Surrogate-model predictions

{"formula": "zinc-blende SiGe", "sg": "F-43m", "case": "nearest-neighbor pair of antimony on the silicon site and sulfur replacing a silicon atom, an ordered alloy", "xc": "estimated HSE06", "remark": "shallow levels aren't counted", "transition level above valence band (+1/0) [eV]": 1.05}
{"formula": "monoclinic ZrO2", "sg": "P21/c", "case": "first-neighbour pair formed by Ga at a site normally held by Zr and substitutional Ba on the Zr site", "xc": "surrogate HSE06", "remark": "shallow levels aren't counted", "thermodynamic 0/-1 level above the valence band [eV]": 0.84}
{"formula": "silicon", "case": "O_Si-Se_Si pair", "xc": "ML-HSE06", "binding energy for E_F pinned at the conduction band's bottom [eV]": 2.49}
{"formula": "CoSi2", "sg": "Fm-3m", "case": "vacancy-mediated Ru diffusion, fluorite-type, on Si's site, paired with a vacancy of Si", "xc": "surrogate r2SCAN", "rate-limiting migration barrier [eV]": 2.06}
{"formula": "m-HfO2", "case": "As on O's site next to B on Hf's site", "xc": "ML-HSE06", "binding energy associated with As_O(+1) + B_Hf(-1) → As_O–B_Hf(0) [eV]": 2.74}
{"formula": "WS2", "case": "Sb_i, q = +3, bulk 2H", "xc": "ML-HSE06", "migration energy [eV]": 1.53}
{"formula": "crystalline InGaZnO4, with Ga and Zn ordered in rows", "case": "nearest-neighbor pair of a vacant In site and Ta on the Zn site", "xc": "ML-predicted HSE06", "remark": "shallow levels aren't counted", "location of ε(+2/+1) above the valence band edge [eV]": 0.3}
{"formula": "GeO2", "sg": "P3121", "case": "S migration by the interstitial mechanism, α-quartz, charge -2", "xc": "estimated r2SCAN", "long-range migration barrier [eV]": 0.54}
{"formula": "SiC", "case": "O(i) in the +2 charge state, 4H", "xc": "ML-estimated HSE06", "activation energy for migration [eV]": 3.25}
{"formula": "InGaAs2", "sg": "P-4m2", "case": "Pd migration by the interstitial mechanism, ordered zinc-blende, charge +2", "xc": "ML-predicted HSE06", "rate-limiting migration barrier [eV]": 0.55}
{"formula": "alpha-Ge", "case": "Bi_Ge-Li_i complex", "xc": "estimated HSE06", "charge-conserving binding energy for Bi_Ge(+1) + Li_i(+1) → Bi_Ge–Li_i(+2) [eV]": -0.28}
{"formula": "quartz (SiO2)", "sg": "P3221", "case": "Zn_Si substitutional defect as a nearest neighbour of F substituting for O", "xc": "ML-HSE06", "binding energy in the neutral charge state [eV]": 6.48}
{"formula": "sphalerite-type CdTe", "case": "Y on Cd's site next to interstitial Mn", "xc": "ML-estimated HSE06", "complex binding energy for total charge +1 [eV]": 0.12}
{"formula": "fluorite CaF2", "case": "Sb interstitial, q = +5", "xc": "ML-estimated r2SCAN", "migration barrier [eV]": 3.09}
{"formula": "sapphire (Al2O3)", "case": "complex of a missing Al atom and an O_i interstitial", "xc": "estimated HSE06", "binding energy of the neutral pair [eV]": 2.57}
{"formula": "hafnon (HfSiO4)", "case": "Zr_Hf substitutional defect immediately neighbouring La occupying one Si site", "xc": "ML-estimated HSE06", "neutral-state association energy [eV]": 0.23}
{"formula": "B1 MgO", "case": "extra H atom between lattice sites next to C occupying one Mg site", "xc": "estimated HSE06", "remark": "shallow levels aren't counted", "E_C − ε(-2/-3) [eV]": 0.4}
{"formula": "c-BAs", "case": "interstitial Fe atom paired with Si substituting for B at nearest-neighbour distance", "xc": "surrogate HSE06", "remark": "shallow levels aren't counted", "+1/0 charge-state transition energy above the VBM [eV]": 1.81}
{"formula": "bixbyite Sc2O3", "case": "fluorine atom at an interstitial site beside an I_O substitution", "xc": "ML-estimated HSE06", "remark": "shallow levels aren't counted", "transition level above valence band (0/-2) [eV]": 5.26}
{"formula": "Hf0.5Zr0.5O2 in hafnia's polar orthorhombic form, with Hf and Zr in alternate (001) planes", "case": "vacancy of O next to interstitial Fe", "xc": "surrogate HSE06", "remark": "shallow levels aren't counted", "transition level above valence band (+2/+1) [eV]": 3.87}
{"formula": "wurtzite AlN", "sg": "P63mc", "case": "complex of an As_N substitution and an extra, interstitial K atom", "xc": "ML-predicted HSE06", "complex binding energy for total charge +3 [eV]": -0.66}
{"formula": "rutile SnO2", "case": "Si_Sn substitution paired with an yttrium atom occupying a tin site", "xc": "ML-predicted HSE06", "remark": "shallow levels aren't counted", "+1/0 level relative to the VBM [eV]": 0.57}
{"formula": "monoclinic Ga2O3", "case": "interstitial Cu beside a vacancy on the Ga site", "xc": "ML-HSE06", "fixed-charge binding energy for v_Ga(-3) + Cu_i(+1) → v_Ga–Cu_i(-2) [eV]": 2.91}
{"formula": "zinc-blende GaAs", "case": "Sb_Ga-Ti_Ga pair", "xc": "surrogate HSE06", "fixed-charge binding energy for Sb_Ga(+2) + Ti_Ga(+1) → Sb_Ga–Ti_Ga(+3) [eV]": -0.53}